According to ML-r2SCAN+rVV10, the (120) surface of Ru2InSb5 (Pmn21) has an E_vac − E_F of 4.56 eV.

At the ML-r²SCAN level, GeMgSe₂ (P-3m1) (T/K = 300) shows a monoisotopic lattice thermal conductivity of 1.88 W/mK.

According to ML-r2SCAN+rVV10, amorphous Ge74Se26 oxide (remark: a learned potential made the glass) has a ρ of 3.81 g/cc.

According to ML-r²SCAN, AuCuSiTe₄Zn (I-4) has an estimated electronic band gap of 0.39 eV.

According to ML-HSE06 + spin-orbit coupling, the In₀.₃₁₂₅Al₀.₂₅Ga₀.₄₃₇₅As/AlAs heterojunction grown on InP(001) (remark: this method failed a lab check) has a ΔE_v (In₀.₃₁₂₅Al₀.₂₅Ga₀.₄₃₇₅As relative to AlAs) of 0.33 eV.

At the ML-r2SCAN+rVV10 with HSE06 band edges level, LiO(11-20) on 4H SiC(0001)A shows a ΔE_v (LiO relative to SiC) of -1.08 eV.

At the ML-r²SCAN level, Ag and Ga on each other's sites in La3Mg2Al11GaAg9 (P1) (charge: 0) shows a total energy change on exchanging the positions of two nearby atoms of -0.12 eV.

At the ML model of a dielectric-dependent hybrid + spin-orbit coupling level, β-Al0.75In0.25GaO3/β-Al0.75Ga1.25O3 on β-Al1.5In0.5O3(001) (remark: this method failed a lab check) shows a ΔE_v (β-Al₀.₇₅In₀.₂₅GaO₃ relative to β-Al₀.₇₅Ga₁.₂₅O₃) of 0.01 eV.

According to ML-r²SCAN, the (100) surface of ZrRhIn (F-43m) has a meta-GGA (r2SCAN) adsorption energy for *H of -0.49 eV.

According to ML-HSE, BaNbO₆SrY (F-43m) has an estimated electronic band gap of 4.44 eV.

At the ML-r2SCAN+rVV10 level, Ga(010) on Mg-ended KMgF3(001) (cubic perovskite structure) (remark: this method failed a lab check) shows a work of separation of 0.29 J m-2.

At the ML-r2SCAN with hybrid band edges level, the amorphous Ge₀.₉Nb₀.₁O₂.₀₅/GaN interface (remark: a learned potential made the glass; this method failed a lab check) shows a ΔE_c (Ge₀.₉Nb₀.₁O₂.₀₅ relative to GaN) of 1.09 eV.

According to ML-r2SCAN with HSE06's shift, amorphous Si17Ga6S5Se72 (remark: a learned potential made the glass; this method failed a lab check) has an estimated E_g (Tauc) of 1.74 eV.

At the ML-r2SCAN+rVV10 level, a-Si₁₇.₄Zr₁₁.₉Sc₄.₈O₆₅.₉ (remark: a learned potential made the glass) shows a ΔE_f of -3.29 eV per atom.

According to ML-r2SCAN+rVV10 with HSE06 band edges, Ni₃C(01-12) deposited on SrMoO₄(112) (remark: this method failed a lab check) has an electron barrier height of 0.81 eV.

At the ML-r2SCAN with HSE06 band edges level, N_S in FePS (P2₁/c) (remark: further charges may be stable) shows a (+1/0) level relative to the valence band maximum of 0.56 eV.

At the ML-r²SCAN level, LiYRhH6 (F-43m) shows a B_0 of 74 GPa.

According to ML-r²SCAN, BiGa₂Sc₃ (P4/mmm) has a bare plasma frequency ω_pl of 3.65 eV.

At the ML-r2SCAN+rVV10 level, amorphous silicon bismuth oxide (Si0.7Bi0.3O1.85) (remark: a learned potential made the glass) shows an E-modulus of 55 GPa.

According to ML-r²SCAN, Sr6AlAg (P4/mmm) has a bare plasma frequency ω_pl of 2.50 eV.

According to ML-r2SCAN+U, Mn₃O₃V (P-31m) has an E_f of -1.73 eV per atom.

At the ML-LDA level, InRhS₃ (P-31m) shows a B_0 of 68 GPa.

According to ML-HSE06 on a learned potential's paths, barium vacancy migration in BaIr₄Se₈ (C2/m) (ion charge: 1, path: the easiest) has an E_mig of 1.82 eV.

According to an ML model of the study of adsorption in HSE06+D4 (starting from r2SCAN's structures), Ga₆Ir₂Rh₃(0001) (P-3m1) has a HSE06-D4 adsorption energy of NH₃ of -1.08 eV.

According to ML-HSE06 on a learned potential's paths, lanthanum vacancy migration in La₃NbO₇ (Cmcm) (ion charge: 3, path: the easiest) has an E_mig of 1.66 eV.

At the ML-r²SCAN level, the Ba₃Mn/amorphous Al₂O₃ interface (remark: a learned potential made the glass) shows an ideal work of separation with unrelaxed surfaces of 2.41 J m-2.

At the ML-r2SCAN, quasi-harmonic to first order level, Y3Bi2Ga3O12 (P21/c) shows a r2SCAN-calculated average linear thermal expansivity at room temperature of 6.3 ×10⁻⁶ K⁻¹.

At the ML-r2SCAN+rVV10 level, AgCu₂Se₄Ta (P-42m) (T/K = 300) shows a monoisotopic lattice thermal conductivity of 3.8 W/mK.

At the ML-r²SCAN level, CaCo₂O₄(110) (P4₁22) shows an ionization potential of 4.27 eV.

According to ML-RPBE, BY₂Zn₆(111) (Fm-3m) has a DFT-RPBE adsorption energy E_ads of Cl of -2.01 eV.

At the ML-r2SCAN+rVV10 level, a Ba₃In₂O₆(001)/RbDyS₂(0001) junction (remark: this method failed a lab check) shows a work of separation of 0.30 J m-2.

According to an ML model of a learned potential, a-GaGeSbS (atomic ratio Ga:Ge:Sb:S = 12:22:11:55) has a ρ of 3.64 g/cc.